Surrogate-model predictions

- Nb3Ge(100)/ZrSi2(010) interface: ML-r2SCAN+rVV10 ideal work of separation (W_sep) 4.5 J/m^2
- P63/mcm Sc5Ge3(10-10) on P-4m2 AlGaAs2(112) [zincblende (110)]: ML-r2SCAN+rVV10 (remark: this method failed a lab check: work of separation) ideal work of separation (W_sep) 2.2 J/m^2
- TiRu(100)/Ga2Se3(010) interface: ML-r2SCAN+rVV10 (remark: this method failed a lab check: work of separation) ideal work of separation (W_sep) 2.4 J/m^2
- Ta2C(0001)/Ta3B2(100) interface: ML-r2SCAN+rVV10 ideal work of separation (W_sep) 5.3 J/m^2
- Im-3m V(110) on I4/mcm Hf2Si(001): ML-r2SCAN+rVV10 ideal work of separation (W_sep) 4.1 J/m^2
- RuAl(110)/Pd2Si(11−21) (Fe2P type) interface: ML-r2SCAN+rVV10 (remark: this method has passed no lab check, and failed one on pairs that react) separation work 3.6 J/m^2
- Nb3Pt(111)/Ti(0001) interface: ML-r2SCAN+rVV10 ideal work of separation (W_sep) 4.5 J/m^2
- P-3m1 BaMg2Bi2(0001) on P-4m2 InGaAs2(100) [zincblende (110)]: ML-r2SCAN+rVV10 ideal work of separation (W_sep) 0.8 J/m^2
- Pd(111)/AlPO4(10−12) (berlinite type) interface: ML-r2SCAN+rVV10 (remark: this method failed a lab check: a work of adhesion's change between two substrates) separation work 0.6 J/m^2
- Ru(0001)/N-ended TaN(10−12) (tungsten carbide structure) interface: ML-r2SCAN+rVV10 (remark: this method has passed no lab check, and failed one on pairs that react) separation work 2.8 J/m^2
- Fm-3m Pd(111) on Pnma Pt2Ge3(100): ML-r2SCAN+rVV10 ideal work of separation (W_sep) 3.6 J/m^2
- PdCoO2(01-15)/HgPo(110) interface: ML-r2SCAN+rVV10 ideal work of separation (W_sep) 1.9 J/m^2